Machine-learning estimates, not calculations

C-type Y<sub>2</sub>O<sub>3</sub>, (O<sub>i</sub> + Se<sub>O</sub>) complex; ML-HSE06 hybrid DFT; pairing energy for neutral pair from neutral constituents (energy cost of separating the pair) 1.67 eV
α-Al<sub>2</sub>O<sub>3</sub>, (F<sub>i</sub> + N<sub>O</sub>) complex; ML-predicted HSE06 hybrid DFT; pairing energy for neutral pair from neutral constituents (energy cost of separating the pair) 1.53 eV
GaN, (Sr<sub>Ga</sub> + Cd<sub>Ga</sub>) complex; ML-estimated HSE06 hybrid DFT; pairing energy for (Cd<sub>Ga</sub>-Sr<sub>Ga</sub>)[−1] from Cd<sub>Ga</sub>[−1] + Sr<sub>Ga</sub>[0] (energy cost of separating the pair) 0.28 eV
AlN, (Mg<sub>Al</sub> + Cl<sub>N</sub>) complex; ML-predicted HSE06 hybrid DFT; pairing energy for neutral pair from neutral constituents (energy cost of separating the pair) 5.16 eV
ceria (CeO2) (space group Fm-3m), F on O's site next to La on Ce's site; ML-predicted HSE06 hybrid DFT; pairing energy for (F<sub>O</sub>-La<sub>Ce</sub>)[0] from F<sub>O</sub>[+1] + La<sub>Ce</sub>[−1] (energy cost of separating the pair) 0.34 eV
β-Ga2O3 (space group C2/m), Sn on Ga's site next to interstitial Ga; ML-predicted HSE06 hybrid DFT; pairing energy for (Sn<sub>Ga</sub>-Ga<sub>i</sub>)[0] from Sn<sub>Ga</sub>[+1] + Ga<sub>i</sub>[+1] + 2 e⁻ (energy cost of separating the pair) -0.23 eV
GaAs, (Co<sub>i</sub> + Se<sub>As</sub>) complex; ML-HSE06 hybrid DFT; pairing energy for (Se<sub>As</sub>-Co<sub>i</sub>)[+2] from Se<sub>As</sub>[+1] + Co<sub>i</sub>[+1] (energy cost of separating the pair) -0.38 eV
zinc-blende GaP (space group F-43m), C on P's site next to W on Ga's site; surrogate HSE06 hybrid DFT; pairing energy for (C<sub>P</sub>-W<sub>Ga</sub>)[0] from C<sub>P</sub>[−1] + W<sub>Ga</sub>[+1] (energy cost of separating the pair) 0.62 eV